Values estimated by a neural network for possibly hypothetical materials (not first-principles results).

Q: What does ML-r2SCAN give for a neutral vacancy on the oxygen sublattice (V_O) in monoclinic Ti4CO5 (space group C2/m, no. 12) (O-rich)?
A: The ΔEf is 5.4 eV.

Q: What does ML-r2SCAN+rVV10 with HSE06 band edges give for I-42d CdSiAs2(101) on Fm-3m HfO2(110)?
A: The band offset VBM(CdSiAs2) − VBM(HfO2) is 2.7 eV.

Q: What does an ML model of a dielectric-dependent hybrid+SOC give for La0.5Y0.5Al0.25Sc0.75O3/BaTi0.75Zr0.25O3 grown on LaScO3(001) (remark: this method failed a lab check)?
A: The band offset VBM(La0.5Y0.5Al0.25Sc0.75O3) − VBM(BaZr0.25Ti0.75O3) is -0.1 eV.

Task: estimate the ML-RPBE result for the (001) surface of V7GaPd5Pt4 (space group C2/m).
Answer: adsorption energy of atomic hydrogen at the GGA-RPBE level -0.1 eV

Task: estimate the ML-r2SCAN result for monoclinic NaH2As3O9 (space group P21/c, no. 14).
Answer: me* 0.5 m_e

Q: What does an ML model of a dielectric-dependent hybrid+SOC give for AgTaO3/PbZrO3 grown on BiAl0.25Sc0.75O3(001) (remark: this method failed a lab check)?
A: The band offset VBM(AgTaO3) − VBM(PbZrO3) is -0.3 eV.

Q: What does ML-r2SCAN give for the (11-1) surface plane of monoclinic Ti3La4O8S4 (space group C2, no. 5)?
A: The surface formation energy is 0.9 J/m^2.

Task: estimate the ML-HSE06 result for Li4Re2O9 (space group P-3c1).
Answer: predicted energy band gap 3.8 eV

Q: What does ML-r2SCAN give for a dilute Ag solute in Mg (space group Im-3m)?
A: The solution energy relative to the elemental solute is -0.2 eV.

Task: estimate the ML-r2SCAN result for melt-quenched amorphous 73HfO2·21.2SiO2·5.8B2O3 (remark: a learned potential made the glass).
Answer: low-frequency dielectric constant 13

Q: What does ML-r2SCAN with HSE06 band edges give for the interface between AuCu and AlN(0001) (remark: this method failed a lab check)?
A: The Schottky barrier Φn is 2.4 eV.

Task: estimate the ML-r2SCAN+rVV10 result for Y5Sb4Se (space group Immm).
Answer: ΔEf -1.6 eV per atom

Task: estimate the ML-r2SCAN+rVV10 with HSE06 band edges result for a film of Fe(110) on wolframite-type InTaO4(−111).
Answer: Schottky barrier Φn 1.8 eV

Task: estimate the ML model of a dielectric-dependent hybrid+SOC result for SrSn0.25Ti0.75O3/SrHfO3 on Sr0.5Pb0.5ZrO3(001) (remark: this method failed a lab check).
Answer: band offset CBM(SrHfO3) − CBM(SrSn0.25Ti0.75O3) 2.3 eV

Task: estimate the ML model of a dielectric-dependent hybrid+SOC result for SrTi0.25Sn0.75O3/LaIn0.5Al0.5O3 grown on SrTiO3(001) (remark: this method failed a lab check).
Answer: band offset VBM(SrSn0.75Ti0.25O3) − VBM(LaAl0.5In0.5O3) -0.3 eV

Task: estimate the ML-r2SCAN+rVV10 result for monolayer Bi2Te3 on Ir(111).
Answer: unrelaxed W_sep 1.6 J/m^2